Approximate values: calculated results with some random noise added.

Next is the Ge-O pair (Ge_C–O_C) in diamond (C), where approximate HSE06 puts the binding energy (neutral defects, energy cost of separating the pair) at about 1.79 eV.
With approximate HSE06, the binding energy (neutral defects, energy cost of separating the pair) for the As-C pair (As_B–C_As) in cubic BAs (F-43m) (remark: As_B–C_As(0) can rearrange into a lower defect; As_B–C_As can rearrange into a lower defect) is about 3.06 eV.
When C on O's site next to Si on Al's site in alpha-Al2O3 (R-3c) is treated with approximate HSE06, the binding energy (neutral defects, energy cost of separating the pair) is 5.53 eV.
For the F-vacancy pair (F_O–V_O) in A-La2O3 (remark: a level of F_O(0) may be missing), the approximate HSE06 binding energy (neutral defects, energy cost of separating the pair) is about -0.01 eV.
Q: What is the approximate HSE06 binding energy (neutral defects, energy cost of separating the pair) for the C-O pair (C_Si–O_i) in diamond cubic Si? A: 0.02 eV.
If you need the binding energy (neutral defects, energy cost of separating the pair) for La on Zr's site next to a vacancy of O in monoclinic ZrO2 (P21/c), approximate HSE06 gives 3.9 eV.
The binding energy (neutral defects, energy cost of separating the pair) that approximate HSE06 assigns to the C-Ge pair (C_Ga–Ge_Ga) in wurtzite GaN (P6_3mc) is 0.75 eV.
